- C12H9Cl4I2O2 in #2: ML-r²SCAN+rVV10 shifted to the HSE06 gap refractive index in the long-wavelength limit 1.88
- Cs3AlP2 in P21/c: ML-r²SCAN+rVV10 shifted to the HSE06 gap refractive index in the long-wavelength limit 2.34
- MoS3 in #15: ML-r²SCAN+rVV10 shifted to the HSE06 gap refractive index in the long-wavelength limit 3.12
- Rb6I2Cl3F in #12: ML-r²SCAN+rVV10 shifted to the HSE06 gap refractive index in the long-wavelength limit 1.61
- Na2ThU3O12 in #166: ML-r²SCAN shifted to the HSE06 gap refractive index in the long-wavelength limit 1.99
- Rb2HgCdCl6 in #87: ML-r²SCAN shifted to the HSE06 gap + spin-orbit coupling refractive index in the long-wavelength limit 1.85
- Cu3InTiSe4 in #11: ML-r²SCAN shifted to the HSE06 gap refractive index in the long-wavelength limit 2.91
- FrGaTe2 in C2/c: ML-r²SCAN+rVV10 shifted to the HSE06 gap refractive index in the long-wavelength limit 2.38
- ZnV2O4 in C2: ML-r²SCAN+U shifted to the HSE06 gap refractive index in the long-wavelength limit 2.16
- Zn6AsP2N in #14: ML-r²SCAN+rVV10 shifted to the HSE06 gap refractive index in the long-wavelength limit 3.46
- Ca3La2Se2S4 in #166: ML-r²SCAN+rVV10 shifted to the HSE06 gap refractive index in the long-wavelength limit 2.30
- C8H7N3O4 in #2: ML-r²SCAN+rVV10 shifted to the HSE06 gap refractive index in the long-wavelength limit 1.82